CsNa4SbO5 (#111)
functional: ML-DFT-r2SCAN
effective hole mass: 9 m0